| crystal | symmetry | functional | result |
|---|---|---|---|
| Cr₂Mo₃O₁₂(011̄2) slab | R3̄, #148 | ML-DFT (r2SCAN) | H adsorption energy (r2SCAN) -0.38 eV |
| Ge₂Ga₃(101̄0) slab | P6₃/mmc, #194 | ML-RPBE | *OOH adsorption energy ΔE from RPBE 3.17 eV |
| VCuSiGe(102) slab | P4/nmm, #129 | an ML model of the study of adsorption in HSE06+D4 (starting from r2SCAN+rVV10's structures) | energy of adsorption of CO from the D4-corrected HSE06 hybrid functional -1.68 eV |
| In₂GeSe(110) slab | I4̄2d, #122 | ML-RPBE | DFT-RPBE adsorption energy E_ads of N 1.26 eV |